Estimated by a model fitted to DFT

At the ML-predicted HSE06 level, an arsenic monovacancy paired with sodium at the indium position (V_As–Na_In) in CuAu-I ordered InGaAs2 (an ordered alloy) shows a binding energy for neutral pair from neutral constituents (isolated defects minus complex) of 1.65 eV.
According to estimated HSE06, a lithium interstitial paired with the carbon self-interstitial (Li_i–C_i) in 4H-SiC [No. 186] has a binding energy for C_i^-1 + Li_i^+1 -> (C_i-Li_i)^0 (isolated defects minus complex) of 1.93 eV.
According to ML-HSE06, manganese at the aluminum position paired with carbon at the nitrogen position (Mn_Al–C_N) in AlN has a binding energy for C_N^-1 + Mn_Al^-1 -> (C_N-Mn_Al)^-2 (isolated defects minus complex) of -0.81 eV.
According to estimated HSE06, Cl on O's site next to Mg on Sn's site in rutile SnO2 [P42/mnm] has a binding energy for neutral pair from neutral constituents (isolated defects minus complex) of 3.53 eV.
At the estimated HSE06 level, a nitrogen interstitial paired with magnesium at the molybdenum position (N_i–Mg_Mo) in 2H-MoS2 shows a binding energy for neutral pair from neutral constituents (isolated defects minus complex) of 1.84 eV.
According to surrogate HSE06, a nickel interstitial paired with a copper interstitial (Ni_i–Cu_i) in Si has a binding energy for Fermi level in the middle of the gap (isolated defects minus complex) of 0.12 eV.
At the ML-HSE06 level, tantalum at the aluminum position paired with sulfur at the oxygen position (Ta_Al–S_O) in alpha-Al2O3 shows a binding energy for Fermi level at the conduction band minimum (isolated defects minus complex) of 0.89 eV.
At the ML-HSE06 level, a nitrogen interstitial paired with nitrogen at the oxygen position (N_i–N_O) in ferroelectric orthorhombic HfO2 shows a binding energy for N_O^0 + N_i^+1 -> (N_O-N_i)^+1 (isolated defects minus complex) of 1.75 eV.